- C4Si3Ta in P4/mmm, no. 123: ML-r²SCAN K_0 270 GPa
- Cr3O15W2 in I-4, no. 82: ML-r²SCAN K_0 22.6 GPa
- Ga9In3O17 in P6_3/mmc, no. 194: ML-r²SCAN+rVV10 K_0 161 GPa
- O48Te7U8W in Cc, no. 9: ML-r²SCAN K_0 76 GPa